Estimated by a model fitted to DFT

Immm Nb3B4(001) on I41/amd YPO4(110)
functional: surrogate r2SCAN+rVV10
remark: this method failed a lab check: work of separation
interfacial work of separation: 1.5 J m-2

rhombohedral PdCoO2(01-12) grown on hexagonal MoS2(0001)
functional: surrogate r2SCAN+rVV10
remark: this method failed a lab check: work of separation
interfacial work of separation: 0.7 J m-2

rhombohedral BaTiO3(11-20) grown on emplectite BiCuS2(001)
functional: surrogate r2SCAN+rVV10
interfacial work of separation: 0.5 J m-2

I4/mmm K2MgH4(001) on I-42d CuInSe2(101)
functional: surrogate r2SCAN+rVV10
interfacial work of separation: 0.4 J m-2

L21 Co2MnGe(111) grown on trigonal MgBr2(0001)
functional: surrogate r2SCAN+rVV10
remark: this method failed a lab check: work of separation
interfacial work of separation: 0.5 J m-2

orthorhombic NiSi(001) grown on cubic RuSi(100)
functional: surrogate r2SCAN+rVV10
remark: this method failed a lab check: work of separation
interfacial work of separation: 3.4 J m-2

hexagonal Ti(0001) grown on cubic RuAl(110)
functional: surrogate r2SCAN+rVV10
interfacial work of separation: 5.1 J m-2

A15 Cr3Si(110) grown on tetragonal CuAu(110)
functional: surrogate r2SCAN+rVV10
interfacial work of separation: 3.8 J m-2

P-3m1 Sb2Te(0001) on P42/n Ag4SiO4(101)
functional: surrogate r2SCAN+rVV10
remark: this method failed a lab check: work of separation
interfacial work of separation: 0.9 J m-2

Ir(001) on MoC(10−10) (tungsten carbide structure)
functional: surrogate r2SCAN+rVV10
remark: this method has passed no lab check, and failed one on pairs that react
interfacial work of separation: 5.4 J m-2

I41/amd Sn(110) on C2/m Nb2Se(100)
functional: surrogate r2SCAN+rVV10
interfacial work of separation: 1.5 J m-2

orthorhombic Si2N2O(100) grown on hexagonal BeO(0001)A
functional: surrogate r2SCAN+rVV10
interfacial work of separation: 4.5 J m-2

cubic Rb2SnCl6(100) grown on pyrochlore Ca2Ta2O7(100)
functional: surrogate r2SCAN+rVV10
interfacial work of separation: 0.7 J m-2

cubic MgAl2O4(100) grown on defect chalcopyrite ZnIn2Se4(001)
functional: surrogate r2SCAN+rVV10
interfacial work of separation: 1.1 J m-2

rhombohedral NiCl2(0001) grown on cubic Rb2SnCl6(111)
functional: surrogate r2SCAN+rVV10
interfacial work of separation: 0.2 J m-2

CsCl-type YbPd(111) grown on trigonal HfTe2(0001)
functional: surrogate r2SCAN+rVV10
interfacial work of separation: 1.4 J m-2